Surrogate-model predictions

P4mm PbTiO3(100) on Cmc21 K2Se3(110) / surrogate r2SCAN+rVV10 / work of separation (WoS) 0.5 J m-2
CuAu₃(111) (Pm3̄m) deposited on HfB₂(0001) (P6/mmm) / surrogate r2SCAN+rVV10 / work of separation (WoS) 4.1 J m-2
Pm(0001) (P6₃/mmc) deposited on TaSi₂(101̄0) (P6₄22) / surrogate r2SCAN+rVV10 / work of separation (WoS) 3.2 J m-2
Pbam PbZrO3(001) on Fm-3m CaSe(100) / surrogate r2SCAN+rVV10 / work of separation (WoS) 1.4 J m-2
TaRu(110) (P4/mmm) deposited on Au(111) (Fm3̄m) / surrogate r2SCAN+rVV10 / work of separation (WoS) 3.5 J m-2
W₅Si₃(110) (I4/mcm) deposited on LiZn(110) (Fd3̄m) / surrogate r2SCAN+rVV10 / work of separation (WoS) 2.8 J m-2
P63/mmc ZrNi3(10-11) on P-3m1 TiSe2(0001) / surrogate r2SCAN+rVV10 / work of separation (WoS) 2 J m-2
LaMg₃(110) (Fm3̄m) deposited on CdS(110) (F4̄3m) / surrogate r2SCAN+rVV10 (remark: this method failed a lab check: work of separation) / work of separation (WoS) 1.6 J m-2
RbN₃(100) (I4/mcm) deposited on KNdS₂(0001) (R3̄m) / surrogate r2SCAN+rVV10 / work of separation (WoS) 0.3 J m-2
RuO₂(110) (P4₂/mnm) deposited on Ti₂GaC(0001) (P6₃/mmc) / surrogate r2SCAN+rVV10 / work of separation (WoS) 5.6 J m-2
Ni₃Ge(100) (Pm3̄m) deposited on YAg(100) (Pm3̄m) / surrogate r2SCAN+rVV10 / work of separation (WoS) 4.4 J m-2
NiSb₂(010) (Pnnm) deposited on ZrTe(101̄1) (P6̄m2) / surrogate r2SCAN+rVV10 / work of separation (WoS) 2.1 J m-2